Surrogate-model predictions

ML-estimated r2SCAN+rVV10 predicts that a TiN(001)/YF3(001) stack (remark: this method failed a lab check: a work of adhesion's change between two substrates) has a W_sep of 1.02 J m⁻².